Estimates from a network trained on simulations for real and hypothetical materials (not simulated directly):

formula & space group & method & estimated band-gap energy [eV] \\
\hline
SnMn2Se2 & Pnma & ML-HSE06 hybrid DFT & 1.23 \\
magnesium iridium bromide (MgIr$_{2}$Br$_{2}$) & R$\bar{3}$m & ML-HSE06+D3 & 0.22 \\
Mn$_{3}$SnGeB$_{2}$O$_{11}$ & P3m1 & ML-HSE06 hybrid DFT & 1.85 \\
magnesium scandium yttrium sulfide (MgScYS$_{4}$) & Imma & ML-HSE06 hybrid DFT & 2.73 \\